Learned estimates of DFT results for real and hypothetical materials (not simulated directly).

When Sc₂FeNb₃ (Cmmm, no. 65) is calculated with ML-DFT-r2SCAN, the enthalpy of formation is 0.1 eV atom⁻¹.